ML estimates for real and hypothetical materials:

SrMgAu2 in R-3m, No. 166 | ML-r²SCAN | enthalpy of formation -0.70 eV atom⁻¹
Ag3Nb/HfSiO4 | ML-r²SCAN (remark: a learned potential made the glass; this method failed a lab check) | effective workfunction Φ_eff 4.11 eV
TiAl(101) bonded to antifluorite-type Na2O(111) | ML-r2SCAN+rVV10 (remark: this method failed a lab check) | ideal work of separation 0.51 J/m2
Zn–Ga–Ge–O glass (26.4 at.% Zn, 11 at.% Ga, 6.6 at.% Ge and 56 at.% O) | ML-r2SCAN+rVV10 (remark: a learned potential made the glass) | density 5.22 g/cc